Values estimated by a neural network for real and hypothetical materials:

Task: estimate the ML-RPBE result for the (10-10) surface of Mn3AlC2 [P63/mmc].
Answer: O adsorption energy (RPBE) -1.07 eV

Q: What does ML-r2SCAN give for Ac3I2O10 [I4/mmm]?
A: The enthalpy of formation is -2.16 eV per atom.

Task: estimate the ML-HSE06 result for tetragonal radium silver nitride Ra5Ag2N4 [I41/acd, tetragonal].
Answer: estimated energy gap 0.66 eV

Q: What does ML-r2SCAN give for a pair of Ag_Mg and Mg_Ag antisite defects in monoclinic silver magnesium fluoride AgMgF5 [C2/c, monoclinic] (charge: 0)?
A: The ΔE for site exchange of a nearby atom pair is 1.36 eV.

Q: What does ML-r²SCAN+rVV10 with HSE06 band edges give for La in an interstitial position in tetragonal potassium cadmium antimonide KCdSb [P4/nmm, tetragonal] (defect formation energy minimized over growth conditions) (remark: further charges may be stable)?
A: The formation energy ΔEf with the Fermi level at the center of the bandgap is 2.35 eV.

Q: What does ML-r2SCAN give for amorphous Zr73Hf27 oxynitride with 50% N (remark: a learned potential made the glass)?
A: The static relative permittivity is 28.7.

Task: estimate the ML-r²SCAN+rVV10 with HSE06 band edges result for F-43m ZnTe(110) on a Pm-3m BaZrO3(100) substrate.
Answer: valence band step from the substrate to the film 2.11 eV

Task: estimate the ML-RPBE result for the (201) facet of tetragonal Tm2Cu2Zn intermetallic [P4/mbm, tetragonal].
Answer: N adsorption energy (RPBE) -1.34 eV

Task: estimate the ML-r²SCAN+rVV10 with HSE06 band edges result for Bi(0001) on BN(0001) (layered boron nitride structure).
Answer: n-type SBH 2.93 eV

Q: What does ML-r2SCAN give for a (100)-oriented monoclinic CsSbN2 surface [P21/c, monoclinic]?
A: The IP is 3.05 eV.

Task: estimate the ML model of a dielectric-dependent hybrid+SOC result for BiAl0.5Lu0.5O3/PbZr0.5Hf0.5O3 on YScO3(001) (remark: this method failed a lab check).
Answer: valence band step from the second layer to the first layer -0.17 eV

Q: What does ML-r²SCAN+rVV10 give for Mg24Sb9P7 [I4cm] (temperature: 300)?
A: The isotropic average of the lattice thermal conductivity tensor at 300 K without isotopic disorder (phonon Boltzmann equation, r2SCAN meta-GGA) is 1.38 W/(m·K).

Q: What does ML-r2SCAN give for a (12-1)-oriented monoclinic calcium gallium aluminum oxide Ca4Ga7AlO16 surface [Pm, monoclinic]?
A: The γ_surf is 1.33 J/m2.

Q: What does ML-r²SCAN+rVV10 with HSE06 band edges give for monolayer ZrSe3 on CoSi2(111) (remark: this method failed a lab check)?
A: The n-type SBH is 0.33 eV.

Q: What does ML-r²SCAN+rVV10 with HSE06 band edges give for Cr(110) on TiO2-terminated BaTiO3(001) (cubic perovskite structure)?
A: The n-type SBH is -0.16 eV.

Task: estimate the ML-r2SCAN result for amorphous Co74B21Sc5 (remark: a learned potential made the glass).
Answer: formation energy -0.02 eV per atom

Q: What does ML-r²SCAN+rVV10 with HSE06 band edges give for Ni substituting for Sn in hexagonal lanthanum copper tin selenide La3CuSnSe7 [P63, hexagonal] (remark: further charges may be stable)?
A: The acceptor level (0/-) above Ev is 0.44 eV.

Q: What does ML-r²SCAN+rVV10 give for I4/mcm Fe2B(001) on top of Fd-3m Gd2Ti2O7(110) (remark: this method failed a lab check)?
A: The ideal work of separation (W_sep) is 1.20 J/m2.

Q: What does ML-r²SCAN+rVV10 give for melt-quenched amorphous CaO–Al2O3–ZrO2 (50.9 mol% CaO, 18.3 mol% Al2O3, 30.8 mol% ZrO2) (remark: a learned potential made the glass)?
A: The elastic modulus is 100 GPa.

Task: estimate the ML-r²SCAN with HSE06 band edges result for IrTe2 on diamond(100) (remark: this method failed a lab check).
Answer: n-type SBH 4.19 eV

Task: estimate the ML-r²SCAN with HSE06 band edges result for Al substituting for Zn in orthorhombic zinc indium scandium oxide ZnInScO4 [Cmcm, orthorhombic] (remark: further charges may be stable).
Answer: donor level (+/0) above Ev 3.30 eV

Task: estimate the ML-r2SCAN result for a (011)-oriented monoclinic ScMoCoSbO6 surface [P21/c, monoclinic].
Answer: γ_surf 0.78 J/m2

Task: estimate the ML-r²SCAN+rVV10 result for melt-quenched amorphous Y2O3–Sc2O3 (88 mol% Y2O3, 12 mol% Sc2O3) (remark: a learned potential made the glass).
Answer: elastic modulus 114 GPa

Task: estimate the ML-HSE06+SOC result for CdTe/In0.3125Al0.6875As0.75Sb0.25 on CdTe(110) (remark: this method failed a lab check).
Answer: conduction band step from the first layer to the second layer -0.59 eV

Task: estimate the ML-r²SCAN+rVV10 result for P63/mmc Ho(10-11) on top of Im-3m Mo(110) (remark: this method failed a lab check).
Answer: ideal work of separation (W_sep) 3.47 J/m2

Q: What does ML-HSE06 give for rhombohedral BaCo3V2O10H2 [R-3m, rhombohedral]?
A: The high-frequency dielectric constant is 3.83.

Task: estimate the ML-PBEsol+U result for triclinic barium strontium nickel oxide BaSr3NiO5 [P1, triclinic].
Answer: high-frequency dielectric constant 4.44

Task: estimate the ML-r²SCAN+rVV10 result for Zn(0001) on NaCl(110) (rock salt structure) (remark: this method failed a lab check).
Answer: separation work 0.37 J/m2

Task: estimate the ML-r2SCAN result for a-Co46Zr19B10P25 (at.%) (remark: a learned potential made the glass).
Answer: dens. 7.03 g/cc

Q: What does ML-HSE06 give for Ga on the Se site in orthorhombic gallium selenide Ga2Se5 [Pnn2, orthorhombic] (remark: further charges may be stable)?
A: The donor level (+/0) above Ev is 1.02 eV.

Task: estimate the ML-r²SCAN+rVV10 with HSE06 band edges result for Fd-3m TiW(100) [bcc (100)]/R-3m CuRhO2(01-12) (remark: this method failed a lab check).
Answer: n-type SBH 1.13 eV

Task: estimate the ML-r²SCAN+rVV10 result for melt-quenched amorphous In2O3–SiO2–ZnO (56.2 mol% In2O3, 28.1 mol% SiO2, 15.6 mol% ZnO) (remark: a learned potential made the glass).
Answer: formation energy -2.01 eV per atom